Output of a DFT surrogate for known or invented materials (not simulated directly).

melt-quenched amorphous C<sub>28</sub>H<sub>13</sub>Ni<sub>24</sub>Si<sub>35</sub> (ρ = 2.275 g/cm³) | ML-r2SCAN+rVV10 (remark: a learned potential made the glass) | ΔE<sub>f</sub> 0.13 eV/atom
a-Al<sub>8</sub>B<sub>9</sub>Co<sub>83</sub> | ML-DFT (r2SCAN) (remark: a learned potential made the glass) | ΔE<sub>f</sub> 0.03 eV/atom
amorphous Hf66Mg25Ti9 oxynitride with 8% N | ML-r2SCAN+rVV10 (remark: a learned potential made the glass) | ΔE<sub>f</sub> -3.37 eV/atom
melt-quenched amorphous Al<sub>0.44</sub>Si<sub>0.41</sub>Y<sub>0.15</sub>O<sub>1.705</sub> | ML-r2SCAN+rVV10 (remark: a learned potential made the glass) | ΔE<sub>f</sub> -3.20 eV/atom
amorphous Cu28P27S24Zn21 oxide | ML-r2SCAN+rVV10 (remark: a learned potential made the glass) | ΔE<sub>f</sub> -1.96 eV/atom
amorphous Fe68Ni24Hf8 | ML-DFT (r2SCAN) (remark: a learned potential made the glass) | ΔE<sub>f</sub> 0.03 eV/atom
amorphous Si71Ge24Al5 oxide | ML-r2SCAN+rVV10 (remark: a learned potential made the glass) | ΔE<sub>f</sub> -2.67 eV/atom
melt-quenched amorphous Si<sub>0.42</sub>Sn<sub>0.38</sub>P<sub>0.2</sub>O<sub>2.1</sub> | ML-r2SCAN+rVV10 (remark: a learned potential made the glass) | ΔE<sub>f</sub> -2.33 eV/atom
amorphous Sn68Se26Zn6 oxide | ML-r2SCAN+rVV10 (remark: a learned potential made the glass) | ΔE<sub>f</sub> -1.58 eV/atom
melt-quenched amorphous Si<sub>0.55</sub>H<sub>0.45</sub> (ρ = 2.115 g/cm³) | ML-r2SCAN+rVV10 (remark: a learned potential made the glass) | ΔE<sub>f</sub> 0.22 eV/atom
melt-quenched amorphous Zn<sub>0.38</sub>Bi<sub>0.33</sub>Zr<sub>0.29</sub>O<sub>1.455</sub> | ML-r2SCAN+rVV10 (remark: a learned potential made the glass) | ΔE<sub>f</sub> -2.20 eV/atom
amorphous Si68Sr25B7 oxynitride with 14% N | ML-r2SCAN+rVV10 (remark: a learned potential made the glass) | ΔE<sub>f</sub> -2.76 eV/atom
melt-quenched amorphous Sb<sub>30</sub>Se<sub>54</sub>Te<sub>16</sub> | ML-r2SCAN+rVV10 (remark: a learned potential made the glass) | ΔE<sub>f</sub> -0.09 eV/atom
melt-quenched amorphous B<sub>0.49</sub>Si<sub>0.41</sub>Ti<sub>0.1</sub>O<sub>x</sub>N<sub>y</sub> (N/(N+O) = 0.34) | ML-r2SCAN+rVV10 (remark: a learned potential made the glass) | ΔE<sub>f</sub> -2.11 eV/atom
amorphous B46C30H24 at 1.688 g/cm³ | ML-r2SCAN+rVV10 (remark: a learned potential made the glass) | ΔE<sub>f</sub> 0.22 eV/atom
melt-quenched amorphous Al<sub>10</sub>N<sub>26</sub>Ta<sub>10</sub>Zr<sub>54</sub> | ML-DFT (r2SCAN) (remark: a learned potential made the glass) | ΔE<sub>f</sub> -0.84 eV/atom
melt-quenched amorphous Si<sub>0.79</sub>B<sub>0.21</sub>O<sub>x</sub>N<sub>y</sub> (N/(N+O) = 0.63) | ML-r2SCAN+rVV10 (remark: a learned potential made the glass) | ΔE<sub>f</sub> -1.61 eV/atom
amorphous Si59La31P10 oxide | ML-r2SCAN+rVV10 (remark: a learned potential made the glass) | ΔE<sub>f</sub> -3.19 eV/atom
melt-quenched amorphous Ta<sub>0.69</sub>Ti<sub>0.17</sub>W<sub>0.1</sub>Bi<sub>0.04</sub>O<sub>2.425</sub> | ML-r2SCAN+rVV10 (remark: a learned potential made the glass) | ΔE<sub>f</sub> -2.93 eV/atom
melt-quenched amorphous Sn<sub>0.56</sub>Ge<sub>0.44</sub>O<sub>2</sub> | ML-r2SCAN+rVV10 (remark: a learned potential made the glass) | ΔE<sub>f</sub> -1.68 eV/atom
melt-quenched amorphous Hf<sub>0.87</sub>Sr<sub>0.13</sub>O<sub>1.87</sub> | ML-r2SCAN+rVV10 (remark: a learned potential made the glass) | ΔE<sub>f</sub> -3.71 eV/atom
melt-quenched amorphous Zn<sub>0.76</sub>Sn<sub>0.14</sub>Hf<sub>0.07</sub>Ge<sub>0.03</sub>O<sub>1.24</sub> | ML-r2SCAN+rVV10 (remark: a learned potential made the glass) | ΔE<sub>f</sub> -1.81 eV/atom
a-B<sub>18</sub>Cr<sub>21</sub>Fe<sub>61</sub> | ML-DFT (r2SCAN) (remark: a learned potential made the glass) | ΔE<sub>f</sub> 0.14 eV/atom
melt-quenched amorphous Ge<sub>28</sub>Se<sub>63</sub>Te<sub>9</sub> | ML-r2SCAN+rVV10 (remark: a learned potential made the glass) | ΔE<sub>f</sub> -0.15 eV/atom